All results below come from a machine-learned surrogate that estimates what the named method would give; none is a calculation or measurement. Some random noise has been added.

With exchange and correlation described by estimated HSE06, the E$_{bind}$ for neutral pair from neutral constituents (positive = bound) for Bi on C's site next to interstitial W in 3C-SiC (F-43m) is 0.52 eV.
Method: estimated HSE06; property: binding energy (positive if they attract) (between neutral defects); structure: the Y_Ge-Nb_i associate in zinc blende Si0.5Ge0.5 (compositionally ordered alloy); value: about 1.8 eV.
Estimated HSE06 puts the binding energy (positive if they attract) (between neutral defects) for a vacancy–Si defect pair (V_{As}–Si_{As}) in aluminium arsenide at 1.8 eV.
Within estimated r2SCAN, the dopant segregation energy for an interstitial S atom at the Si(100) face beneath a layer of TaB$_{2}$ (remark: an idealized interface) comes to about -3.2 eV.
For substitutional Se sitting between the NbAu$_{2}$ film and the Si(111) surface (remark: an idealized interface), the estimated r2SCAN interface segregation energy is -1.3 eV.
Using estimated HSE06, we find that the binding energy Eb (neutral pair from neutral constituents, positive = bound) for W in an interstitial position paired with a P atom occupying an O lattice site in zircon-type ZrSiO₄ is 4.7 eV.
Estimated r2SCAN relaxed work of separation (impurity left on the energetically preferred surface) for CoAl(110) on WSi-terminated W$_{5}$Si$_{3}$(110) (W5Si3 type) with 12.0 F atoms per square nanometre between them (remark: not checked against measurements): 0.6 J/m2.
According to estimated r2SCAN, the energy of segregation (dopant at the optimal interface site minus dopant in the semiconductor) for Mg on a host lattice site at the junction of PtTe$_{2}$ and Si(110) (remark: an idealized interface) equals -3.16 eV.
The short answer is that the estimated r2SCAN minimum segregation energy (interface minus semiconductor interior, at the most favourable site) for interstitial Zr where Pt meets Si(110) (remark: an idealized interface) is -2.8 eV.
The entry for interstitial Cl next to interstitial Zr in cubic BAs (F-43m) records the estimated HSE06 complex binding energy (neutral pair from neutral constituents, energy cost of separating the pair) as 1.91 eV.
